Compound, Symmetry, Theory, Result
hexagonal Pt2Ni10Co6MgLu, "P6_3/m, hexagonal", ML-r2SCAN, product of electrical resistivity ρ and carrier mean free path λ 13.2 ×10⁻¹⁶ Ω m²
tetragonal chromium phosphide Cr2P, "I4/mmm, tetragonal", ML-r2SCAN, reflection dip wavelength λ_dip 480 nm